{"compound": "amorphous Hf64In29Sr7 oxide", "method": "ML-DFT-r2SCAN", "remark": "a learned potential made the glass", "static dielectric constant": 17.7}
{"compound": "amorphous Zn63In27P10 oxide", "method": "ML-DFT-r2SCAN", "remark": "a learned potential made the glass", "static dielectric constant": 12.9}
{"compound": "amorphous Zn50Si27Ga23 oxide", "method": "ML-DFT-r2SCAN", "remark": "a learned potential made the glass", "static dielectric constant": 9.4}
{"compound": "a-Nb2O5–TiO2 (88.7 mol% Nb2O5, 11.3 mol% TiO2)", "method": "ML-DFT-r2SCAN", "remark": "a learned potential made the glass", "static dielectric constant": 25.0}
{"compound": "amorphous Sr64Ba36 oxide", "method": "ML-DFT-r2SCAN", "remark": "a learned potential made the glass", "static dielectric constant": 15.4}
{"compound": "amorphous Si50Hf38Co12 oxide", "method": "ML-DFT-r2SCAN", "remark": "a learned potential made the glass", "static dielectric constant": 8.6}
{"compound": "a-B39C4H10N47 (density 2.497 g/cm³)", "method": "ML-DFT-r2SCAN", "remark": "a learned potential made the glass", "static dielectric constant": 6.74}
{"compound": "amorphous Hf62Si38 oxynitride with 47% N", "method": "ML-DFT-r2SCAN", "remark": "a learned potential made the glass", "static dielectric constant": 16.6}